Estimates, from a fitted model

Columns: ML-estimated band gap energy [eV]; ML-estimated hardness [GPa]
CaHSb2F13 | 6.4, 1.55
TlEuAsS4 | 1.6, 1.12
Zn0.41Cd0.59S | 2.8, 1.57
EuScTlS3 | 1.5, 2.17
Hg3PS4Br | 2.6, 1.00
Cd0.09Mg0.91CO3 (R-3c) | 6.2, 3.98
CuI2 (I41/acd) | 1.5, 0.86
LiNaP2O6 | 7.7, 3.40